## YTiZn intermetallic (P4/nmm, #129)
ML-r2SCAN results
E_form: -0.2 eV per atom

## La6Y4Sn25P5 (I4mm)
ML-r2SCAN results
bulk modulus: 60 GPa

## Zn3Sb2O4I4 (C2/c)
ML-r2SCAN+U+rVV10 results
remark: without LO-TO splitting
ω_max(Γ): 704 cm-1

## La2Mn2Al53ZnCr2 (P-3m1)
ML-PBEsol results
resistivity ρ at 300 K: 38 μΩ·cm